Sr5As2OSe (Cmc21)
functional: ML-r²SCAN+rVV10
conduction-band effective mass: 0.268 m0

SnPoCl2 (Pnna)
functional: ML-r²SCAN+rVV10
conduction-band effective mass: 0.37 m0

C4H14Al5NO11 (P-1)
functional: ML-r²SCAN+rVV10
conduction-band effective mass: 0.77 m0

KMn2Po2Te (Pccm)
functional: ML-r²SCAN+rVV10
conduction-band effective mass: 2.11 m0

Mg15MnGePtS17 (P2_13)
functional: ML-r2SCAN meta-GGA
conduction-band effective mass: 6.5 m0

PdCr2O4 (P-3)
functional: ML-r²SCAN+U
conduction-band effective mass: 4.5 m0

Fr2K3Sb4AuO9 (C2)
functional: ML-r2SCAN meta-GGA
conduction-band effective mass: 1.10 m0

Mn4Sb2O9 (Pbcn)
functional: ML-r²SCAN+U
conduction-band effective mass: 0.35 m0